Machine-learning estimates, not calculations

β-silicon nitride, Li_Si-Ge_Si; ML-HSE06 hybrid DFT (remark: shallow levels aren't counted); (+1/0) thermodynamic transition level above the valence band edge: 0.2 eV
rhombohedral lanthanum aluminate (R-3c, #167), Va_O-Na_Al; surrogate HSE06 hybrid DFT (remark: shallow levels aren't counted); (-1/-2) thermodynamic transition level above the valence band edge: 4.53 eV
ZrSiO4 (I41/amd), Ca on Zr's site next to Zn on Zr's site; ML-predicted HSE06 hybrid DFT (remark: shallow levels aren't counted); (-2/-3) thermodynamic transition level above the valence band edge: 1.73 eV
tungstenite (tungsten disulfide) (P63/mmc, #194), Si_W-Lu_W; ML-predicted HSE06 hybrid DFT (remark: shallow levels aren't counted); (-2/-3) thermodynamic transition level above the valence band edge: 1.32 eV
monoclinic hafnium oxide (P21/c, #14), nitrogen–vacancy pair moving on the oxygen sublattice, singly negative; ML-r2SCAN meta-GGA; migration barrier: 3.03 eV
zinc-blende cadmium telluride, Mn_i-B_Cd; estimated HSE06 hybrid DFT; complex binding energy (> 0 is attractive) for B_Cd[+1] + Mn_i[0] + e⁻ ⇌ (B_Cd-Mn_i)[0]: 0.32 eV
diamond cubic silicon, Zn_Si-Ag_Si; ML-HSE06 hybrid DFT (remark: shallow levels aren't counted); (+1/0) thermodynamic transition level above the valence band edge: 0.09 eV
hexagonal lanthanum oxide (P-3m1, #164), Va_O-W_La; ML-HSE06 hybrid DFT; complex binding energy (> 0 is attractive) for W_La[-1] + Va_O[0] ⇌ (W_La-Va_O)[-1]: 0.96 eV
zinc-blende indium phosphide (F-43m, #216), O_i-Hf_In; surrogate HSE06 hybrid DFT; complex binding energy (> 0 is attractive) for Fermi level in the middle of the gap: 0.39 eV
alpha-alumina (R-3c, #167), Ge_Al-Ga_O; ML-predicted HSE06 hybrid DFT (remark: shallow levels aren't counted); (-3/-4) thermodynamic transition level above the valence band edge: 8.04 eV
cuprite (cuprous oxide), Sn_Cu-Ga_O; estimated HSE06 hybrid DFT; complex binding energy (> 0 is attractive) for Ga_O[+1] + Sn_Cu[+1] ⇌ (Ga_O-Sn_Cu)[+2]: 0.44 eV
sphalerite (zinc sulfide), Na_Zn-Ca_Zn; ML-estimated HSE06 hybrid DFT; complex binding energy (> 0 is attractive) for Fermi level in the middle of the gap: -0.06 eV
wurtzite aluminum nitride, N_i-Al_i; estimated HSE06 hybrid DFT; complex binding energy (> 0 is attractive) for Fermi level in the middle of the gap: 3.86 eV
InGaZnO4 (P2/m), Ag on In's site next to Si on Zn's site, an ordered alloy; ML-predicted HSE06 hybrid DFT; complex binding energy (> 0 is attractive) for Fermi level at the conduction band minimum: 1.38 eV
rutile germanium dioxide (P42/mnm, #136), Fe_i diffusion, net charge 0; ML-predicted r2SCAN meta-GGA; migration barrier: 0.45 eV
zinc-blende ZnSe (F-43m, #216), barium–vacancy pair moving on the zinc sublattice, doubly negative; ML-estimated r2SCAN meta-GGA; migration barrier: 1.83 eV
monoclinic zirconia, Li_i-W_Zr; ML-HSE06 hybrid DFT; complex binding energy (> 0 is attractive) for neutral pair from neutral constituents: 0.75 eV
CuAu-I ordered In0.5Ga0.5As (P-4m2, #115), F_As-C_Ga, alloy with ordered site occupancy; ML-predicted HSE06 hybrid DFT (remark: shallow levels aren't counted); (+3/+2) thermodynamic transition level above the valence band edge: 0.06 eV
wurtzite GaN (P63mc), Y on Ga's site next to a vacancy of N; surrogate HSE06 hybrid DFT (remark: shallow levels aren't counted); (+3/+2) thermodynamic transition level below the conduction band edge: 2.87 eV
rutile tin dioxide (P42/mnm, #136), K_i-Mg_Sn; ML-estimated HSE06 hybrid DFT (remark: shallow levels aren't counted); (+1/0) thermodynamic transition level below the conduction band edge: 2.15 eV
4H-silicon carbide, Be_C-As_Si; estimated HSE06 hybrid DFT; complex binding energy (> 0 is attractive) for neutral pair from neutral constituents: 3.81 eV
zinc-blende gallium antimonide (F-43m, #216), Y_Ga-Fe_Ga; ML-predicted HSE06 hybrid DFT; complex binding energy (> 0 is attractive) for Fe_Ga[-1] + Y_Ga[0] + h⁺ ⇌ (Fe_Ga-Y_Ga)[0]: 0.09 eV
BeO (P63mc), P migration by the interstitial mechanism, wurtzite, charge +1; estimated HSE06 hybrid DFT; migration barrier: 1.74 eV
TiO2 (P42/mnm), Co migration by the interstitial mechanism, rutile, charge +2; ML-estimated HSE06 hybrid DFT; migration barrier: 0.7 eV
zinc-blende Si0.5Ge0.5 (F-43m, #216), Li_i-Bi_Ge, alloy with ordered site occupancy; ML-HSE06 hybrid DFT; complex binding energy (> 0 is attractive) for Bi_Ge[+1] + Li_i[+1] + 2 e⁻ ⇌ (Bi_Ge-Li_i)[0]: 0.16 eV
Si2N2O (disilicon dinitride oxide) (Cmc21, #36), S_O-Be_Si; surrogate HSE06 hybrid DFT (remark: shallow levels aren't counted); (0/-1) thermodynamic transition level above the valence band edge: 2.2 eV
cubic boron arsenide (F-43m, #216), Se_As-As_B; ML-HSE06 hybrid DFT; complex binding energy (> 0 is attractive) for As_B[+1] + Se_As[+1] ⇌ (As_B-Se_As)[+2]: -0.27 eV
C-type yttrium oxide, Na_i-N_O; ML-HSE06 hybrid DFT; complex binding energy (> 0 is attractive) for Fermi level at the conduction band minimum: 0.13 eV
orthorhombic yttrium fluoride (Pnma, #62), As_i diffusion, singly positive; surrogate HSE06 hybrid DFT; migration barrier: 1.01 eV
GaAs (F-43m), W migration by the interstitial mechanism, zinc-blende, charge +2; ML-predicted r2SCAN meta-GGA; migration barrier: 1.32 eV
CaF2 (calcium fluoride) (Fm-3m, #225), S_F-Re_Ca; ML-HSE06 hybrid DFT; complex binding energy (> 0 is attractive) for neutral pair from neutral constituents: 4.01 eV
rhombohedral lithium tantalate (R3c, #161), Si_i diffusion, doubly negative; ML-HSE06 hybrid DFT; migration barrier: 1.08 eV